Estimates, from a fitted model

For each compound: ML-estimated lattice thermal conductivity [W/mK]; ML-estimated H_V [GPa]; ML-estimated heat conductivity [W/(m K)]; ML-estimated volume per atom [Å³]
BiSGa 2.8, 0.90, 2.89, 25.9
CaNa₂Se₂ 3.2, 0.94, 3.28, 25.4
Co₂InY 5.9, 5.2, 11.2, 17.87
Li2AgP 1.6, 2.56, 3.42, 15.17
GdS₂ (gadolinium disulfide) 3.0, 3.46, 2.13, 20.7
CrAl₀.₁B₁.₉ 38, 17.0, 28.0, 8.00
IrSeO 20, 7.8, 8.4, 14.66
Gd₃.₅₇Sc₀.₄₃S₆ 1.9, 3.14, 1.26, 22.1